Approximate values from a learned model:

We ran ML-r²SCAN and r²SCAN+rVV10 on monoclinic SrN2Na4 in C2 and found that its normal-incidence reflectivity from ε∞ is 0.156.
When orthorhombic AlInF5 in Immm is calculated with ML-r²SCAN+U and HSE06, the normal-incidence reflectivity from ε∞ is 0.0359.
We ran ML-DFT (r2SCAN) on LiGaNb2O7 in C2 and found that its normal-incidence reflectivity from ε∞ is 0.120.
When MgSO4 in Cmcm is calculated with ML-DFT (r2SCAN), the normal-incidence reflectivity from ε∞ is 0.0502.
We ran ML-DFT (r2SCAN) on triclinic RbAlAs2O7 in P-1 and found that its normal-incidence reflectivity from ε∞ is 0.0635.
When triclinic Cu2ZnIrO6 in P1 is calculated with ML-hybrid DFT (HSE06), the normal-incidence reflectivity from ε∞ is 0.263.
When hexagonal ScTa3O6 in P63/mcm is calculated with ML-hybrid DFT (HSE06), the normal-incidence reflectivity from ε∞ is 0.222.
When Zr(B2O4)(OH)2 in I422 is calculated with ML-DFT (r2SCAN), the normal-incidence reflectivity from ε∞ is 0.079.
When triclinic AuSnF6 in P-1 is calculated with ML-hybrid DFT (HSE06), the normal-incidence reflectivity from ε∞ is 0.0514.
When Hf2CoPdSb2 in I-42d is calculated with ML-DFT (r2SCAN), the normal-incidence reflectivity from ε∞ is 0.374.
When CuMg(PaO4)2 in C2/m is calculated with ML-PBEsol+U, the normal-incidence reflectivity from ε∞ is 0.230.
We ran ML-DFT (r2SCAN) on rhombohedral Sc2SnTe4 in R-3m and found that its normal-incidence reflectivity from ε∞ is 0.325.
When tetragonal BaY2SnO5 in P4/mbm is calculated with ML-hybrid DFT (HSE06), the normal-incidence reflectivity from ε∞ is 0.133.
When ZnSc2O4 spinel is calculated with ML-hybrid DFT (HSE06), the normal-incidence reflectivity from ε∞ is 0.106.
When Li2Al2TeSe3 in C2 is calculated with ML-r²SCAN and r²SCAN+rVV10, the normal-incidence reflectivity from ε∞ is 0.142.
When trigonal W2MoSe4O2 in P3m1 is calculated with ML-r²SCAN and r²SCAN+rVV10, the normal-incidence reflectivity from ε∞ is 0.284.
When monoclinic KNa5Ga6Te11Se in P21 is calculated with ML-r²SCAN and r²SCAN+rVV10, the normal-incidence reflectivity from ε∞ is 0.177.
When GeSi2N4 in P-3m1 is calculated with ML-DFT (r2SCAN), the normal-incidence reflectivity from ε∞ is 0.122.
We ran ML-hybrid DFT (HSE06) on triclinic CdSb2F12 in P-1 and found that its normal-incidence reflectivity from ε∞ is 0.0347.
When monoclinic Lu2Ag2SeS3 in Cm is calculated with ML-hybrid DFT (HSE06), the normal-incidence reflectivity from ε∞ is 0.196.
When monazite-type PuPO4 is calculated with ML-r²SCAN and HSE06, the normal-incidence reflectivity from ε∞ is 0.091.
We ran ML-r²SCAN and HSE06 on orthorhombic PrOS in Cmce and found that its normal-incidence reflectivity from ε∞ is 0.152.
When Zn5Si6Sb3P7 in P63/mcm is calculated with ML-DFT (r2SCAN), the normal-incidence reflectivity from ε∞ is 0.309.
We ran ML-hybrid DFT (HSE06) on triclinic Cs4GdY2Tl2Ag3Cl18 in P-1 and found that its normal-incidence reflectivity from ε∞ is 0.072.